cubic SrF2(110) on top of tetragonal NiF2(100); ML-r2SCAN+rVV10 with HSE06 band edges; CBO (SrF2 − NiF2): 2.02 eV